At the ML-r²SCAN level, Ca in Al at 600 K shows a free energy of segregation to grain boundaries of -1.09 eV.
According to ML-r²SCAN, Pt dissolved in Co (hcp) at 450 K has a free energy of segregation to grain boundaries of -0.25 eV.
At the ML-r²SCAN level, K in Ta at 750 K shows a free energy of segregation to grain boundaries of -1.73 eV.
According to ML-r²SCAN, ruthenium in tantalum at 750 K has a free energy of segregation to grain boundaries of -0.43 eV.
According to ML-r²SCAN, Cl dissolved in Co (hcp) at 800 K has a free energy of segregation to grain boundaries of -1.09 eV.
At the ML-r²SCAN level, chromium in silver at 600 K shows a free energy of segregation to grain boundaries of -0.04 eV.
At the ML-r²SCAN level, tantalum in titanium at 450 K shows a free energy of segregation to grain boundaries of -0.21 eV.
According to ML-r²SCAN, beryllium in aluminum at 750 K has a free energy of segregation to grain boundaries of -0.37 eV.
According to ML-r²SCAN, manganese in rhodium at 400 K has a free energy of segregation to grain boundaries of -0.14 eV.
According to ML-r²SCAN, Zr in Ni at 500 K has a free energy of segregation to grain boundaries of -1.15 eV.
At the ML-r²SCAN level, strontium in silver at 650 K shows a free energy of segregation to grain boundaries of -0.89 eV.
According to ML-r²SCAN, manganese in copper at 700 K has a free energy of segregation to grain boundaries of -0.23 eV.